Estimates only: a machine-learned model predicted what each named method would give, and no value below is a calculation or measurement. Some random noise has been added.

The ML-predicted HSE06 binding energy (positive if they attract) (between neutral defects) for the (Sc(i) + N(i)) complex in hexagonal lanthanum sesquioxide is 3.9 eV.
The interstitial detachment energy (cost of moving the added interstitial far from the cluster, all species neutral) that ML-predicted HSE06 assigns to diamond cubic Si containing a single chromium interstitial attached to a vacancy whose nearest neighbours include three Te is about 1.3 eV.
As for a single sodium interstitial placed at the GdSi2-on-Si(110) interface (remark: an idealized interface), the segregation energy per dopant atom with ML-predicted r²SCAN comes out at -1.8 eV.
ML-predicted HSE06 | a single silver adatom directly beside tellurium substituting for S in monolayer WS2 | pair binding strength (energy by which the neutral pair lies below its separate neutral constituents) | 0.0 eV
